Estimates for ideal, clean interfaces

Q: What does ML-r2SCAN+rVV10 give for Pm3̄m NbIr₃(111) with a P6₃/mmc Ti₂AlC(0001) overlayer?
A: The W_sep is 5.4 J/m2.

Task: estimate the ML-r2SCAN+rVV10 result for Fd3̄m ZnGa₂O₄(110) with a Fm3̄m PbF₂(110) overlayer.
Answer: W_sep 1.1 J/m2

Task: estimate the ML-r2SCAN+rVV10 result for I4/mmm WSi2(001) on I4/mmm Y2BiO2(001).
Answer: W_sep 2.8 J/m2

Q: What does ML-r2SCAN+rVV10 give for P3̄m1 La₂O₂S(0001) with a P4₂/nmc HfO₂(101) overlayer?
A: The W_sep is 1.2 J/m2.

Task: estimate the ML-r2SCAN+rVV10 result for P6̄m2 ZrTe(101̄0) with an I4/mcm Ir₃Si(001) overlayer.
Answer: W_sep 2.2 J/m2

Q: What does ML-r2SCAN+rVV10 give for Fm3̄m LiF(100) with a Pm3̄m NbO(100) overlayer (remark: this method failed a lab check: work of separation)?
A: The W_sep is 0.6 J/m2.

Task: estimate the ML-r2SCAN+rVV10 result for P6/mmm TaB₂(101̄1) with an I4₁/amd Sn(100) overlayer.
Answer: W_sep 1.5 J/m2

Task: estimate the ML-r2SCAN+rVV10 result for CuZn(110) on top of polar orthorhombic hafnia-type HfO₂(100) (remark: this method failed a lab check: a work of adhesion's change between two substrates).
Answer: W_sep 1 J/m2

Task: estimate the ML-r2SCAN+rVV10 result for Fddd Sc₂Se₃(001) with an I4̄2d CuInS₂(110) overlayer.
Answer: W_sep 1.2 J/m2

Q: What does ML-r2SCAN+rVV10 give for Pca2₁ Bi₂MoO₆(100) with a Fm3̄m Pd(100) overlayer (remark: this method failed a lab check: work of separation)?
A: The W_sep is 1.3 J/m2.

Task: estimate the ML-r2SCAN+rVV10 result for F4̄3m BP(100) with a P4̄m2 CdZnTe₂(112) [zincblende (110)] overlayer.
Answer: W_sep 1.3 J/m2

Task: estimate the ML-r2SCAN+rVV10 result for R-3m YOF(01-12) on C2221 Y3TaO7(110).
Answer: W_sep 2.1 J/m2

Q: What does ML-r2SCAN+rVV10 give for F4̄3m BeSe(110) with a P6̄2m TaN(101̄0) overlayer (remark: this method failed a lab check: work of separation)?
A: The W_sep is 2.6 J/m2.

Q: What does ML-r2SCAN+rVV10 give for Fm3̄m HfN(100) with a Pm3̄m LaMg(110) overlayer?
A: The W_sep is 1.8 J/m2.

Task: estimate the ML-r2SCAN+rVV10 result for P4/mmm NbRu(111) with a P6/mmm TaB₂(101̄1) overlayer.
Answer: W_sep 4.1 J/m2

Q: What does ML-r2SCAN+rVV10 give for Fm-3m Pb(111) on P63/mmc V2AlC(0001)?
A: The W_sep is 2.8 J/m2.